These calculated values have been blurred a little, so none is exact.

According to approximate r²SCAN, the work of adhesion W$_{ad}$ for rigid separation for a-Al$_{2}$O$_{3}$ with a Ba$_{3}$Ir overlayer (remark: a learned potential made the glass) equals 2.13 J m⁻².
According to approximate HSE06+SOC, the valence-band edge of AlAs$_{0.5625}$Sb$_{0.4375}$ above that of In$_{0.375}$Al$_{0.625}$As for the AlAs$_{0.5625}$Sb$_{0.4375}$–In$_{0.375}$Al$_{0.625}$As heterointerface, coherently strained to (001)-oriented InP equals about 0.23 eV.
The approximate r²SCAN value of the E$_{m}$ (3D, upper bound) for diffusion of interstitial La in monoclinic ZrO$_{2}$ (P2$_{1}$/c, No. 14, q = +3) is about 2.68 eV.
System: diffusion of interstitial Ca in wurtzite AlN (P6$_{3}$mc, No. 186, q = +2); functional: approximate HSE; migration barrier within the (0 0 1) plane: about 0.39 eV.
Within the approximate r²SCAN approximation, the site energy when replacing silicon in the interior of Si$_{0.5}$Ge$_{0.5}$, with the main interface site taken as zero for nitrogen substituted for germanium or silicon at the interface of Si$_{0.5}$Ge$_{0.5}$ grown on Si(110) (1.19×10¹⁴ cm⁻²) (remark: another sort of site lies lower; the alloy is an ordered stand-in) takes the value 0.07 eV.
In the case of the $\mathrm{C_{O}}$–$\mathrm{N_{O}}$ pair in HfZrO$_{4}$ (Pc, No. 7, alloy with ordered site occupancy) (remark: a level of C_O–N_O may be missing), the metastable E$_{CBM}$ - E(2+/+) from approximate HSE is 2.54 eV.
Within approximate HSE06 (VASP, unrelaxed, k points: 2, spin orbit: False), the impurity segregation energy from the bulk for the tin dopant replacing silicon at site 1 of atomic plane 4 (coordinated by 4 Si) at the interface between silicon and amorphous Mo$_{0.33}$Si$_{0.67}$, sample 3 comes to 0.26 eV.
The approximate r2SCAN+rVV10 with HSE06 band edges result for the valence-band edge of MoTe$_{2}$ above that of MoSeS of a MoSeS/MoTe$_{2}$ heterobilayer (remark: this method failed a lab check: barrier for holes) is 0.75 eV.
When La on Hf's site next to Ta on Hf's site in HfO2 (Pca21) (remark: some electrons of La_Hf–Ta_Hf(-5) may be the host's own; La_Hf–Ta_Hf(-5) may not be converged; some electrons of Ta_Hf(-4) may be the host's own) is treated with approximate HSE, the pair binding energy ($\mathrm{La_{Hf}}$[−] + $\mathrm{Ta_{Hf}}$[4−] ⇌ ($\mathrm{La_{Hf}}$–$\mathrm{Ta_{Hf}}$)[5−], positive if bound) is about -0.08 eV.
Within approximate HSE, the pair binding energy ($\mathrm{Si_{Ga}}$[+] + $\mathrm{Si_{Ga}}$[+] ⇌ ($\mathrm{Si_{Ga}}$–$\mathrm{Si_{Ga}}$)[2+], positive if bound) for the $\mathrm{Si_{Ga}}$–$\mathrm{Si_{Ga}}$ pair in β-Ga$_{2}$O$_{3}$ comes to -0.14 eV.
For the highest saddle-point energy for solute jumps for diffusion of the $\mathrm{Mg_{Al}}$-$\mathrm{Va_{Al}}$ complex in θ-Al$_{2}$O$_{3}$ (C2/m, No. 12, q = -4), the approximate r²SCAN value is about 2.59 eV.
In approximate r2SCAN+rVV10, the work of separation per unit area associated with WN(10-10) on ZnAl$_{2}$Te$_{4}$(100) (remark: this method failed a lab check: work of separation) is about 0.70 J m⁻².
Approximate r²SCAN segregation energy from bulk In$_{0.5}$Ga$_{0.5}$As for Ge substituting for Ga or In at the In$_{0.5}$Ga$_{0.5}$As/InP(001) interface (1.43×10¹⁴ cm⁻²): -0.03 eV.
Approximate PBE0 | the $\mathrm{Ti_{Al}}$–$\mathrm{Y_{Al}}$ pair in w-AlN | E(+/0) - E$_{VBM}$ | 3.72 eV
For reference, the approximate HSE06+SOC conduction-band edge of In$_{0.125}$Al$_{0.875}$P above that of Al$_{0.4375}$Ga$_{0.5625}$As$_{0.5625}$P$_{0.4375}$ for Al0.4375Ga0.5625As0.5625P0.4375/In0.125Al0.875P on GaAs(001) is about -0.30 eV.
This section concerns diffusion of the $\mathrm{Al_{Ga}}$-$\mathrm{Va_{Ga}}$ complex in β-Ga$_{2}$O$_{3}$ (C2/m, No. 12, q = -3) (remark: r2SCAN's barrier changed by -0.31 eV from the smaller supercell to the larger, so it may not be converged in the cell's size), whose highest saddle-point energy for solute jumps in approximate r²SCAN is 2.09 eV.
Going by approximate HSE, the ΔE$_{seg}$ (bulk Si → interface) for As_Ge or As_Si at the interface between Si and the Si$_{0.75}$Ge$_{0.25}$(001) substrate (1.66×10¹⁴ cm⁻²) (remark: the alloy is an ordered stand-in) should be -0.05 eV.
The short answer is that the approximate r²SCAN ΔE$_{seg}$ (bulk Ge → interface) for substitutional S on Ge or Si sites at the Si$_{0.5}$Ge$_{0.5}$/Ge(001) interface (0.78×10¹⁴ cm⁻²) (remark: the alloy is an ordered stand-in) is -0.14 eV.
